Calculated results with some random noise added

When diffusion of Mo-site In via Mo vacancies in Mo [Im-3m] (bcc) is calculated with approximate DFT-r2SCAN, the 3D migration barrier is 2.11 eV.